compound, space group, system, functional, remark, result
Ga4Au6Sn, P-6m2, "neutral Ga vacancy (V(Ga)), gallium-rich environment", ML-r²SCAN, -, E_form 0.40 eV
1L-SnS in contact with AuIn2 (111), -, -, ML-r2SCAN+rVV10, -, rigid work of separation 0.59 J/m^2
V2Ca2SrO8(01-12) slab, R-3, from the bulk band edges, ML-HSE, -, ionization energy 7.68 eV
W2InAgO8, R3c, -, ML-r²SCAN, -, ε∞ 4.76
Co3Rb14Sb2SeS6, P-1, -, ML-HSE, -, ε∞ 4.07
"HfO2 with a NbPt overlayer, interfacial oxygen 7 nm⁻²", -, -, ML-r²SCAN, a learned potential made the glass; this method failed a lab check, "Φm,eff 4.67 eV"
amorphous Si68Al22Sc10 oxynitride with 30% N, -, -, ML-r²SCAN, a learned potential made the glass, predicted Eg (with band tails) 3.21 eV
Co2Ga4InDyO12, C2/c, -, ML-r2SCAN+U, -, hole effective mass 5.9 mₑ
ZnBeSe2O8(001) slab, P1, from the bulk band edges, ML-HSE, -, ionization energy 9.97 eV
In0.5625Al0.125Ga0.3125P/Si0.0625Ge0.84375Sn0.09375 heterojunction on a (001) Si0.75Ge0.25 substrate, -, -, ML-HSE06+SOC, this method failed a lab check, band offset CBM(Si0.0625Ge0.84375Sn0.09375) − CBM(In0.5625Al0.125Ga0.3125P) -0.13 eV
Bi4La3Ba3Sb4, Cmcm, -, ML-r²SCAN, -, predicted bandgap 0.00 eV
Cs8Hf2Zr2Sn11CO35Se, P1, -, ML-r²SCAN, -, B0 46.7 GPa